{"formula": "Ag2CaGa4In", "sg": "Amm2", "xc": "ML-r2SCAN meta-GGA", "volume-normalized absorption cross section of a small nanosphere in water (700–1350 nm) [μm²/μm³]": 3.04}
{"formula": "CoIrNiSi", "sg": "Pmmm", "xc": "ML-r2SCAN meta-GGA", "volume-normalized absorption cross section of a small nanosphere in water (700–1350 nm) [μm²/μm³]": 4.19}